Estimates for ideal, clean interfaces

| Compound | Theory | Remark | W_sep [J/m2] |
|---|---|---|---|
| Li (110) bonded to monoclinic tungsten trioxide-structured WO3 (−101) | ML-r2SCAN+rVV10 | this method failed a lab check: a work of adhesion's change between two substrates | 2.07 |
| I4/mmm WSi2(001) on Fd-3m MgSc2S4(100) | ML-r2SCAN+rVV10 | this method failed a lab check: work of separation | 1.14 |
| Cmcm Hf3AlN(010) on Pm-3m Sc3InN(110) | ML-r2SCAN+rVV10 | - | 2.61 |
| MgTi2O5 (001)/CsBr (110) stack | ML-r2SCAN+rVV10 | - | 0.4 |
| Fm-3m CoSi2(110) on Fm-3m CaS(100) | ML-r2SCAN+rVV10 | this method failed a lab check: work of separation | 0.68 |
| bcc W (100)/BaF2 (111) stack | ML-r2SCAN+rVV10 | this method failed a lab check: work of separation | 1.13 |
| P-3m1 SiTe2(0001) on P-3m1 Ag2F(01-11) | ML-r2SCAN+rVV10 | - | 0.78 |
| ZrW2 (111)/ScPt3 (100) stack | ML-r2SCAN+rVV10 | - | 5.51 |
| Mg (0001)/SrWO4 (101) stack | ML-r2SCAN+rVV10 | this method failed a lab check: work of separation | 0.47 |
| P6/mmm ThNi2(10-11) on P63/mmc Mg(10-10) | ML-r2SCAN+rVV10 | - | 2.09 |
| P21/c As2S3(010) on I4/mcm TlInTe2(110) | ML-r2SCAN+rVV10 | - | 0.28 |
| Pm-3m SrMg(111) on Pnma Sr3GeO(010) | ML-r2SCAN+rVV10 | this method failed a lab check: work of separation | 1.07 |